ML-PBEsol+U gives Ho4Sc9Al3C8O3F10 (space group P63mc) (remark: without LO-TO splitting) a highest phonon wavenumber at q = 0 (without LO–TO splitting) of 817 cm-1.